Estimates, from a fitted model

For each compound: ML-estimated melting point [kelvins]; ML-estimated thermal conductivity [W/(m K)]
BiH3: 322 4.1
SnZnNa2O4: 1564 4.5
AgBi(TeSe3)2: 689 0.48
FeSn0.9In0.1: 1267 6.8
Rb3GdBr6: 977 0.72
Mo13Hf57: 2002 15
Eu2Ni2O5: 1895 5.3
LiSCN (lithium sulfocyanate): 554 3.9
AuBrO: 643 2.4
GaNbBe4O8: 1884 5.1
RhF4 (rhodium(IV) fluoride): 519 3.2
GeAs6PdS18: 605 2.4
Mg4Au3: 1070 60
Ag3Pt: 1405 220
TcClO4: 421 2.5
Ru0.74Ir0.26O2: 1722 36
Mg3Ga7NaS14: 1280 2.2
SrKF3: 1372 3.2
Nd0.15Gd0.85Mo1.007O0.015: 1502 10
LaCrCo: 1148 4.6
Gd0.7Lu0.3Cl3: 928 1.2
H2Mn: 1032 13
Cs2ZnTi5Te12 (Ia-3d): 1192 0.51
ReK3O5: 1047 1.4